At the ML-r2SCAN+rVV10 with HSE06 band edges level, hexagonal C(0001)/BeO(0001)A (remark: this method failed a lab check) shows an electron barrier of 5.45 eV.